Machine-learning estimates, not calculations

## monoclinic HfSe₃(001)/orthorhombic perovskite GdGaO₃(100) interface
ML-r2SCAN+rVV10 results
work of separation per unit area: 0.69 J/m^2

## cubic ScAs(100)/cubic BaO(100) interface
ML-r2SCAN+rVV10 results
remark: this method failed a lab check: work of separation
work of separation per unit area: 1.27 J/m^2

## hexagonal WC(101̄0)/cubic CoSi(110) interface
ML-r2SCAN+rVV10 results
work of separation per unit area: 3.38 J/m^2

## cubic InP(100)/tetragonal SnO(001) interface
ML-r2SCAN+rVV10 results
work of separation per unit area: 0.46 J/m^2

## hexagonal BeO(0001)B/orthorhombic TcP₃(100) interface
ML-r2SCAN+rVV10 results
work of separation per unit area: 0.67 J/m^2

## rhombohedral Ni₃C(112̄3)/SiO₂(110) (I4̄2d) interface
ML-r2SCAN+rVV10 results
remark: this method failed a lab check: work of separation
work of separation per unit area: 1.69 J/m^2

## hexagonal AlB₂(101̄2)/monoclinic MoTe₂(001) interface
ML-r2SCAN+rVV10 results
work of separation per unit area: 0.74 J/m^2

## γ-Ni(100)/cubic Ti₂C(100) interface
ML-r2SCAN+rVV10 results
work of separation per unit area: 4.14 J/m^2

## orthorhombic Pd₃Te₂(010)/NaCl-type TbN(100) interface
ML-r2SCAN+rVV10 results
remark: this method failed a lab check: work of separation
work of separation per unit area: 1.68 J/m^2

## rhombohedral PtTe(0001)/tetragonal ThOS(001) interface
ML-r2SCAN+rVV10 results
remark: this method failed a lab check: work of separation
work of separation per unit area: 0.35 J/m^2

## Mn5Si3-type Y₅Si₃(0001)/orthorhombic IrGe(101) interface
ML-r2SCAN+rVV10 results
work of separation per unit area: 3.45 J/m^2

## B2 TbZn(100)/tetragonal Pd₄Se(001) interface
ML-r2SCAN+rVV10 results
work of separation per unit area: 4.31 J/m^2

## C49 ZrSi₂(001)/tetragonal K₂HgO₂(001) interface
ML-r2SCAN+rVV10 results
remark: this method failed a lab check: work of separation
work of separation per unit area: 0.45 J/m^2

## R-3c LaAlO3(10-14) on F-43m LuNiSb(110)
ML-r2SCAN+rVV10 results
work of separation per unit area: 1.23 J/m^2

## Sr(001)/rutile-structured MgF₂(100) interface
ML-r2SCAN+rVV10 results
remark: this method failed a lab check: a work of adhesion's change between two substrates
interface separation energy: 0.41 J/m^2

## hexagonal Ti(101̄0)/hexagonal Ru(0001) interface
ML-r2SCAN+rVV10 results
work of separation per unit area: 5.5 J/m^2

## orthorhombic Ru₂Si(010)/hexagonal ScB₂(101̄1) interface
ML-r2SCAN+rVV10 results
work of separation per unit area: 4.44 J/m^2

## orthorhombic YGe(001)/cubic LaRu₂(100) interface
ML-r2SCAN+rVV10 results
work of separation per unit area: 2.44 J/m^2

## P-Ti₃AlC(100)/rhombohedral RbYS₂(0001) interface
ML-r2SCAN+rVV10 results
remark: this method failed a lab check: work of separation
work of separation per unit area: 0.26 J/m^2

## Al(111)/B-ended CuAl2-structured W₂B(001) interface
ML-r2SCAN+rVV10 results
remark: this method has passed no lab check, and failed one on pairs that react
interface separation energy: 2.97 J/m^2

## orthorhombic Zr₂Se(010)/hcp Er(101̄1) interface
ML-r2SCAN+rVV10 results
work of separation per unit area: 2.68 J/m^2

## cubic MgAg(110)/trigonal Ti₃O(101̄0) interface
ML-r2SCAN+rVV10 results
work of separation per unit area: 2.29 J/m^2

## P4/mmm FePt(100) on F-43m ZrCoBi(110)
ML-r2SCAN+rVV10 results
remark: this method failed a lab check: work of separation
work of separation per unit area: 3.05 J/m^2

## CsCl-type ErMg(100)/normal spinel MgIn₂S₄(100) interface
ML-r2SCAN+rVV10 results
remark: this method failed a lab check: work of separation
work of separation per unit area: 3.46 J/m^2